Q: What does ML-r2SCAN with HSE06's shift give for non-crystalline BiTeSe (atomic ratio Bi:Te:Se = 12:73:15) (remark: a learned potential made the glass; this method failed a lab check)?
A: The estimated Tauc gap energy E$_{T}$ is 0.6 eV.

Task: estimate the ML-r2SCAN result for the (1 0 4) surface plane of Rh$_{3}$IrZn$_{2}$ (space group No. 123).
Answer: surface energy per unit area 1.9 J m-2

Q: What does ML-r2SCAN give for an amorphous SiO$_{2}$/HfO$_{2}$ stack with an oxide layer whose cations are 75% boron and 25% mercury (remark: a learned potential made the glass; this method failed a lab check; the HfO2 is largely crystalline)?
A: The threshold voltage shift ΔV$_{th}$ is -0.57 V.

Q: What does ML-r2SCAN+rVV10 give for the WB(110) (α-MoB structure)/Tl(0001) interface (remark: this method failed a lab check)?
A: The interface separation energy is 1.4 J m-2.